Predictions of a model fitted to DFT for known or invented materials (not simulated directly)

When the P-31m SrSb2O6(10-12)/Amm2 BaTiO3(100) interface, coincidence cell 3 is calculated with ML-r2SCAN+rVV10 with HSE06 band edges, the Ev(SrSb2O6) - Ev(BaTiO3) is -1.13 eV.

When Pm-3m HoMg(100)/P-4m2 Ga2AsP(100) [zincblende (110)] is calculated with ML-r2SCAN+rVV10 with HSE06 band edges (remark: this method failed a lab check; 4f levels left out), the n-type Schottky barrier is 1.04 eV.

We ran ML-HSE06 on AlGa2Cs3Te6 (No. 15) and found that its predicted Eg is 2.24 eV.

We ran ML-r2SCAN+rVV10 with HSE06 band edges on single-layer PdSe2 on a NbS2 electrode (remark: this method failed a lab check) and found that its n-type Schottky barrier is 1.81 eV.

We ran ML-r2SCAN, from the Fermi surface on Ru6Ti5Zr (No. 71) and found that its direction-averaged plasma frequency is 4.12 eV.

We ran ML-r2SCAN with HSE06 band edges on F_O in Bi3SbO7 (No. 2) (in the growth that favours it most) (remark: further charges may be stable) and found that its defect formation energy E^f for a mid-gap Fermi level is 0.00 eV.

When Pt2PSi2 (11-22) (No. 164) is calculated with ML-r²SCAN, the vacuum work function is 4.92 eV.

We ran ML-r²SCAN on RuSc3 (No. 59) and found that its incompressibility is 85 GPa.

We ran ML-HSE06 on UAgSrTe3 (No. 11) and found that its predicted Eg is 0.83 eV.

We ran an ML model of a calculation of effective masses (r2SCAN on HSE06's structure, without spin-orbit coupling) on SnHf3O8 (No. 115) and found that its average effective mass of holes is 2.69 m₀.

When Cl_O in cation-ordered rock-salt NbLi3O4 is calculated with ML-r2SCAN with HSE06 band edges (remark: further charges may be stable), the transition level ε(+1/0) measured from the VBM is 4.40 eV.

When amorphous Fe87La13 oxynitride with 92% N is calculated with ML-r2SCAN with HSE06's shift (remark: a learned potential made the glass; this method failed a lab check), the predicted Tauc gap is 2.75 eV.

When the Ti-terminated TiB2(0001) (aluminium diboride structure)/Mo(110) interface is calculated with ML-r2SCAN+rVV10 (remark: this method failed a lab check), the work of separation (WoS) is 5.47 J m-2.

We ran ML-r²SCAN on an amorphous SiO2–HfO2 dielectric stack whose thorium oxide interlayer contains 10.9×10¹⁴ cations per square centimetre (remark: a learned potential made the glass; this method failed a lab check; the HfO2 is largely crystalline) and found that its Vt shift is -0.413 V.

When a film of Pnma Co2Si(001) on Cmm2 V2MoO8(010) is calculated with ML-r2SCAN+rVV10 (remark: this method failed a lab check), the work of interfacial separation is 2.21 J m-2.

We ran an ML model of a dielectric-dependent hybrid + spin-orbit coupling on the BaTi0.25Hf0.75O3/Pb0.5Sr0.5SnO3 heterojunction, strained to BaSn0.75Ge0.25O3 (001) (remark: this method failed a lab check) and found that its Ec(Sr0.5Pb0.5SnO3) - Ec(BaHf0.75Ti0.25O3) is -0.64 eV.